# Learned estimates of DFT results

We ran ML-r2SCAN meta-GGA on orthorhombic AuBi3O6 in Cmc21, #36 (remark: without LO-TO splitting) and found that its highest-frequency Γ mode without LO–TO splitting is 631 1/cm.

We ran ML-HSE06 hybrid DFT on Mg7ZnSn8Sb2P14 in P1 and found that its electronic contribution to the dielectric constant is 9.0.

When Fm-3m BaO(100) on Fd-3m Ge(100), fit 4 is calculated with ML-r2SCAN+rVV10 with HSE06 band edges, the VBO (film relative to the substrate) is -2.74 eV.

We ran ML-r2SCAN+rVV10 on tetragonal CaCl4CsRb in I4mm, #107 and found that its predicted energy band gap is 5.59 eV.